tetragonal K3La4In3Te12 (#140), (001) face, from the bulk band edges by ML-hybrid DFT (HSE06) → ionization energy 4.4 eV
cubic ordered Mg0.125Zn0.875O (#216), (110) face, from the bulk band edges by ML-hybrid DFT (HSE06) → ionization energy 7.0 eV
AlPO4 (Pna21), (010) surface, from the bulk band edges by ML-DFT (r2SCAN) → ionization energy 9.4 eV
monoclinic La2CuFeO6 (#14), (010) face, from the bulk band edges by ML-r2SCAN+U → ionization energy 5.7 eV
rhombohedral InBO3 (#148), (0001) face, from the bulk band edges by ML-hybrid DFT (HSE06) → ionization energy 7.3 eV
tetragonal K2SeS4 (#92), (101) face, from the bulk band edges by ML-DFT (r2SCAN) → ionization energy 4.8 eV
AgSrF6 (P-1), (011) surface, from the bulk band edges by ML-r2SCAN+U → ionization energy 8.8 eV
monoclinic GeSeS (#14), (102) face, from the bulk band edges by ML-r2SCAN+rVV10 → ionization energy 6.2 eV
Fr2LiGaF6 (R-3m), (11-20) surface, from the bulk band edges by ML-hybrid DFT (HSE06) → ionization energy 9.3 eV
tetragonal CaY4InAgS9 (#115), (118) face, from the bulk band edges by ML-hybrid DFT (HSE06) → ionization energy 6.0 eV
cubic Cs3AsTe3 (#198), (210) face, from the bulk band edges by ML-hybrid DFT (HSE06) → ionization energy 4.2 eV
orthorhombic Rb2Se5 (#19), (101) face, from the bulk band edges by ML-r2SCAN+rVV10 → ionization energy 4.5 eV
orthorhombic Sc2ZnS4 (#62), (121) face, from the bulk band edges by ML-hybrid DFT (HSE06) → ionization energy 6.8 eV
orthorhombic VOF3 (#19), (001) face, from the bulk band edges by ML-hybrid DFT (HSE06) → ionization energy 11.2 eV
rhombohedral Na3Ga3Te2O12 (#167), (11-20) face, from the bulk band edges by ML-DFT (r2SCAN) → ionization energy 6.7 eV
triclinic AgIrF6 (#2), (010) face, from the bulk band edges by ML-DFT (r2SCAN) → ionization energy 7.5 eV
orthorhombic LiCrSnS4 (#74), (101) face, from the bulk band edges by ML-hybrid DFT (HSE06) → ionization energy 6.0 eV
triclinic LuCuO3 (#2), (22-1) face, from the bulk band edges by ML-r2SCAN+U → ionization energy 6.4 eV
monoclinic Ba2Ag2ZrSe5 (#12), (31-1) face, from the bulk band edges by ML-DFT (r2SCAN) → ionization energy 4.3 eV
monoclinic TlSnF4·2H2O (#15), (10-1) face, from the bulk band edges by ML-hybrid DFT (HSE06) → ionization energy 7.1 eV
GdAlCO (P-1), (01-1) surface, from the bulk band edges by ML-DFT (r2SCAN) → ionization energy 3.6 eV
Ca4CuAg7Ge4Te16 (R-3), (3-1-21) surface, from the bulk band edges by ML-r2SCAN+rVV10 → ionization energy 5.2 eV
monoclinic CsTaO3 (#15), (100) face, from the bulk band edges by ML-DFT (r2SCAN) → ionization energy 4.9 eV
triclinic Gd4V2InPO14 (#2), (112) face, from the bulk band edges by ML-r2SCAN+U → ionization energy 5.7 eV
Ba3Fe2O5Te (P4/mmm), (001) surface, from the bulk band edges by ML-DFT (r2SCAN) → ionization energy 5.2 eV
monoclinic CuV4O11 (#8), (110) face, from the bulk band edges by ML-DFT (r2SCAN) → ionization energy 7.7 eV
tetragonal YScH2O2 (#122), (101) face, from the bulk band edges by ML-DFT (r2SCAN) → ionization energy 5.8 eV
monoclinic KY3Nb4O15 (#8), (11-2) face, from the bulk band edges by ML-hybrid DFT (HSE06) → ionization energy 7.4 eV
SrTiOF4 (Pbcm), (100) surface, from the bulk band edges by ML-hybrid DFT (HSE06) → ionization energy 9.0 eV
orthorhombic BaAg2SnS4 (#23), (010) face, from the bulk band edges by ML-hybrid DFT (HSE06) → ionization energy 5.4 eV
Fe2(SO4)3 (P21/c), (10-1) surface, from the bulk band edges by ML-r2SCAN+U → ionization energy 8.9 eV
CuGaO2 (I-42d), (102) surface, from the bulk band edges by ML-DFT (r2SCAN) → ionization energy 5.1 eV